Machine-learning estimates, not calculations

Within surrogate HSE06, the nearest-neighbour configuration of K substituting for Hf and a single Hf vacancy in baddeleyite-type HfO2 (remark: shallow levels aren't counted) is found to have a thermodynamic charge transition level (-3/-5) from the valence band of 2.6 eV.
The Zn_Zr-Cu_i complex in baddeleyite (ZrO2) was studied in estimated HSE06 (remark: shallow levels aren't counted), where its E_C − ε(+3/+2) equals 4.91 eV.
Ga on C's site next to Ti on Si's site in 4H-SiC (P63mc) was studied in ML-predicted HSE06, where its energy released by the reaction Ga_C(-1) + Ti_Si(0) → Ga_C–Ti_Si(-1) equals 0.37 eV.
Zn replacing a B atom beside C substituting for N in zinc-blende BN was studied in estimated HSE06 (remark: shallow levels aren't counted), where its location of ε(-1/-2) above the valence band edge equals 2.83 eV.
One W atom in place of a host Ga atom adjacent to one Be atom in place of a host Ga atom in zinc-blende GaAs was studied in ML-predicted HSE06, where its binding energy evaluated at the conduction band's bottom equals 0 eV.
A Se_P substitution next to a N atom at an interstitial site in zinc-blende GaP was studied in estimated HSE06, where its binding energy (Fermi level at the valence band's top) equals -0.42 eV.
Within ML-predicted HSE06, Hf on Ga's site next to interstitial N in wurtzite GaN (P63mc) is found to have a binding energy for Hf_Ga(+1) + N_i(+1) → Hf_Ga–N_i(+2) of -0.49 eV.
Within ML-predicted HSE06, Be substituting for In as a nearest neighbour of the Zn monovacancy in crystalline InGaZnO4, with Ga and Zn ordered in rows is found to have a neutral binding energy of 1.23 eV.